compound	symmetry	method	E_coh [eV atom⁻¹]
Y2Ni2Si	Immm	ML-r²SCAN	5.09
Ni3IrGa2	P2/m	ML-r²SCAN	4.74
CsRb2VSe3S	Pnma	ML-r2SCAN+rVV10	3.66
Na8Cd2B2S7O7	Pc	ML-r²SCAN	4.04
Zr5RuRh4	P4/mmm	ML-r²SCAN	6.45
Pr2CaP	R-3m	ML-r2SCAN+rVV10	4.40
Cu3Si2S2	R-3m	ML-r²SCAN	4.04
Li3AgPu2S6	P-1	ML-r²SCAN	4.12
Sr2Mg4AsP3	P-3m1	ML-r2SCAN+rVV10	3.62
MnSi2Pd9Ru	P4/mmm	ML-r²SCAN	4.67
MgAl2SnSb4	I-42m	ML-r2SCAN+rVV10	3.19
V12MnGe3	Pmmm	ML-r²SCAN	4.75
Ra2CePaP4	P2/m	ML-r2SCAN+rVV10	5.00
HfCuPt2	P4/mmm	ML-r²SCAN	6.31
In2Ti9N8	R-3m	ML-r²SCAN	6.15
ThMn9Si2	I41/amd	ML-r²SCAN	3.91
CsCaH3	Pm-3m	ML-r2SCAN+rVV10	2.46
Cu2Ag4Sb6AsP2	P-1	ML-r²SCAN	2.89
Al4SiCN4	R3m	ML-r²SCAN	5.92
Ge3MnTe4	I-42m	ML-r²SCAN	3.04
ordered Sn0.75Si0.25	Cmmm	ML-r²SCAN	3.47
KCoS2	R-3m	ML-r²SCAN	3.73
OsSb4	P4/mmm	ML-r²SCAN	3.62
ScCd	P4/nmm	ML-r²SCAN	2.81
MgScZn17	R3m	ML-r²SCAN	1.74
C46H26Br6	P-1	ML-r2SCAN+rVV10	5.40
CaTi4N5	I4/m	ML-r²SCAN	6.23
Ta3Nb4Mo4	C2/m	ML-r²SCAN	6.66
La3Ru2Pd2Si4	Immm	ML-r²SCAN	5.65
Al2Ga2Ag2Au	C2/m	ML-r²SCAN	3.19
HgTcBr6	P3112	ML-r2SCAN+rVV10	2.53
Y3AlP	C2/m	ML-r2SCAN+rVV10	4.98